According to ML-r2SCAN+rVV10, tetragonal LaOCl(001)/cubic Rb3AuO(110), coincidence cell 4 (remark: this method failed a lab check) has a work per unit area to separate the interface into two free surfaces of 0.21 J m-2.

At the ML-HSEsol level, Sn4NiPb11Te16 in P1 shows a predicted band gap of 0.32 eV.

According to ML-GGA-PBEsol, CaMo2N3 in P63/mmc has a predicted band gap of 0.00 eV.

At the ML-r2SCAN+rVV10 level, In(101) on Pt2Si(100) (ThH2 structure) (remark: this method failed a lab check) shows a reversible work per unit area to separate the interface into two free surfaces of 2.18 J m-2.

At the ML-r2SCAN+rVV10 with HSE06 band edges level, C2/m HgCdO2(100) on Pnna GeAsSe(001) shows a valence band offset of HgCdO2 with respect to GeAsSe of -0.23 eV.

At the ML-r²SCAN level, Al2MnSc3 in Cmmm shows a plasma energy ħω_p of 3.00 eV.

At the ML-r2SCAN+rVV10 level, non-crystalline Si0.9Al0.1O1.807N0.095 (remark: a learned potential made the glass) shows an E-modulus of 80 GPa.

According to ML-r²SCAN, Mo2B deposited on Ga2AsSb(110) has an interfacial energy of 1.50 J m-2.